Machine-learning estimates, not calculations

formula & symmetry & system & functional & result \\
\hline
monoclinic ZrO2 & - & vacancy of Zr next to interstitial Be & estimated HSE06 & binding energy (positive if they attract) (between neutral defects) 7.64 eV \\
wurtzite GaN & P63mc & interstitial Ga atom adjacent to substitutional Be on the Ga site & surrogate HSE06 & binding energy with the Fermi level at mid-gap 4.18 eV \\
bixbyite In2O3 & - & P on O's site next to interstitial Be & surrogate HSE06 & binding energy of the neutral pair 1.82 eV \\
wurtzite AlN & P63mc & La on Al's site next to Li on Al's site & ML-estimated HSE06 & charge-conserving binding energy for La_Al(0) + Li_Al(-2) → La_Al–Li_Al(-2) 0.27 eV \\